Machine-learning estimates, not calculations

According to surrogate DFT-HSE06, an indium–rhenium defect pair (In<sub>W</sub>–Re<sub>W</sub>) in tungstenite (WS<sub>2</sub>) (space group P6<sub>3</sub>/mmc, no. 194) has an E<sub>bind</sub> for In<sub>W</sub>′ + Re<sub>W</sub><sup>•</sup> -> (In<sub>W</sub>-Re<sub>W</sub>)<sup>×</sup> (> 0 is attractive) of 0.49 eV.
At the ML-predicted DFT-HSE06 level, a boron–copper defect pair (B<sub>Zr</sub>–Cu<sub>i</sub>) in monoclinic ZrO<sub>2</sub> (space group P2<sub>1</sub>/c, no. 14) shows an E<sub>bind</sub> for neutral pair from neutral constituents (> 0 is attractive) of 5.2 eV.
According to ML-estimated DFT-HSE06, W migration by the interstitial mechanism in Ga2O3 (space group C2/m) (β-phase, charge +2) has a migration barrier of 1.45 eV.
According to ML-estimated DFT-HSE06, interstitial sulfur (S<sub>i</sub>) diffusion in zircon-type ZrSiO<sub>4</sub> (neutral) has a migration barrier of 0.43 eV.
At the estimated DFT-HSE06 level, an arsenic–potassium defect pair (As<sub>Ge</sub>–K<sub>i</sub>) in Ge (remark: shallow levels aren't counted) shows a transition level (2+/0) above E<sub>v</sub> of 0.56 eV.
According to ML-DFT-HSE06, a bromine–niobium defect pair (Br<sub>O</sub>–Nb<sub>Si</sub>) in HfSiO<sub>4</sub> (space group I4<sub>1</sub>/amd, no. 141) has an E<sub>bind</sub> for Br<sub>O</sub><sup>•</sup> + Nb<sub>Si</sub>′ -> (Br<sub>O</sub>-Nb<sub>Si</sub>)<sup>×</sup> (> 0 is attractive) of 1.48 eV.
At the ML-predicted DFT-HSE06 level, a tungsten–lithium defect pair (W<sub>Ga</sub>–Li<sub>i</sub>) in gallium arsenide (GaAs) (remark: shallow levels aren't counted) shows a triple donor level (3+/2+) above E<sub>v</sub> of 0.06 eV.
At the ML-estimated DFT-r2SCAN level, Cr migration by the interstitial mechanism in MgO (space group Fm-3m) (rock-salt, charge +2) shows a migration barrier of 0.68 eV.
According to ML-estimated DFT-HSE06, a tantalum–copper defect pair (Ta<sub>Hf</sub>–Cu<sub>i</sub>) in hafnium oxide (HfO<sub>2</sub>) (space group Pca2<sub>1</sub>, no. 29) has an E<sub>bind</sub> for Ta<sub>Hf</sub><sup>×</sup> + Cu<sub>i</sub><sup>•</sup> -> (Ta<sub>Hf</sub>-Cu<sub>i</sub>)<sup>•</sup> (> 0 is attractive) of 0.42 eV.
At the ML-predicted DFT-HSE06 level, P on O's site next to Sn on La's site in hexagonal La2O3 (space group P-3m1) shows an E<sub>bind</sub> for P<sub>O</sub>′ + Sn<sub>La</sub><sup>•</sup> -> (P<sub>O</sub>-Sn<sub>La</sub>)<sup>×</sup> (> 0 is attractive) of 1.64 eV.
According to estimated DFT-HSE06, an iron–selenium defect pair (Fe<sub>B</sub>–Se<sub>N</sub>) in c-BN has an E<sub>bind</sub> for Fe<sub>B</sub><sup>•</sup> + Se<sub>N</sub><sup>•</sup> -> (Fe<sub>B</sub>-Se<sub>N</sub>)<sup>••</sup> (> 0 is attractive) of -0.35 eV.
At the ML-DFT-HSE06 level, vanadium migration by the interstitial mechanism in SiC (space group F-43m) (3C, charge +1) shows a migration barrier of 2.87 eV.
According to ML-estimated DFT-HSE06, a carbon–germanium defect pair (C<sub>O</sub>–Ge<sub>Zn</sub>) in zinc oxide (ZnO) (remark: shallow levels aren't counted) has a donor level (+/0) above E<sub>v</sub> of 2.3 eV.
According to ML-estimated DFT-HSE06, an iron–indium defect pair (Fe<sub>Zr</sub>–In<sub>Hf</sub>) in ordered Hf<sub>0.5</sub>Zr<sub>0.5</sub>O<sub>2</sub> (space group Pc, no. 7) (long-range-ordered alloy) (remark: shallow levels aren't counted) has a transition level (3-/4-) above E<sub>v</sub> of 5.37 eV.
At the surrogate DFT-HSE06 level, Si on Ga's site next to interstitial Cl in wurtzite GaN (space group P63mc) (remark: shallow levels aren't counted) shows a donor level (+/0) below E<sub>c</sub> of 1.07 eV.
According to estimated DFT-HSE06, Hf on Cd's site next to Zn on Cd's site in zinc-blende CdTe (space group F-43m) has an E<sub>bind</sub> for Hf<sub>Cd</sub><sup>••</sup> + Zn<sub>Cd</sub><sup>×</sup> -> (Hf<sub>Cd</sub>-Zn<sub>Cd</sub>)<sup>••</sup> (> 0 is attractive) of 0.07 eV.